ML estimates for possibly hypothetical materials (not simulated directly):

formula	symmetry	system	method	site-exchange energy for two neighboring atoms [eV]
Ta5W4Rh	#123	(Rh_Ta + Ta_Rh) defect complex, charge: 0	ML-DFT (r2SCAN)	1.13
LiCd2GaS4	Pcca	Li and Cd on each other's sites, charge: 0	ML-r²SCAN+rVV10	0.42
Sc3ZnC	#221	(Zn_Sc + Sc_Zn) defect complex, charge: 0	ML-DFT (r2SCAN)	3.00
MgBa2N2	#164	(Mg_Ba + Ba_Mg) defect complex, charge: 0	ML-DFT (r2SCAN)	1.88